# Approximate values from a learned model (not simulated directly)

Q: What does ML-r²SCAN+rVV10 give for Pm3̄m TmIn₃ (100) on top of P6₃mc InN (0001)A (remark: this method failed a lab check)?
A: The work of separation W_sep is 2.8 J/m2.

Q: What does ML-DFT (r2SCAN) give for Al₁₁Mn₄Mo₈Zr₆ in P1̄?
A: The modulus of rigidity (G) is 83 GPa.

Q: What does ML-DFT (r2SCAN) give for Au₄In₂K in I4/mcm?
A: The modulus of rigidity (G) is 20 GPa.

Q: What does ML-hybrid DFT (HSE06) give for a Mg vacancy in Ca₃Mg₉N₁₁Y₃ in Pc (remark: further charges may be stable)?
A: The (+1/0) CTL above the VBM is 0.5 eV.

Q: What does ML-r²SCAN+rVV10 give for non-crystalline C:H (18 at.% H, density 2.174 g/cm³) (remark: a learned potential made the glass)?
A: The E-modulus is 242 GPa.

Task: estimate the ML-r²SCAN+rVV10 result for P₆Se₅Si₅ in Pm.
Answer: bulk modulus B_0 27 GPa

Task: estimate the ML-r²SCAN+rVV10 result for a stack of two CaZrBr₆ monolayers (remark: this method failed a lab check).
Answer: ideal work of separation 0.20 J/m2

Q: What does ML-r²SCAN+rVV10 with HSE06 band edges give for a film of F4̄3m HfPdSn (100) on R3m MoS₂ (0001)?
A: The VBO (film − the substrate) is 0.6 eV.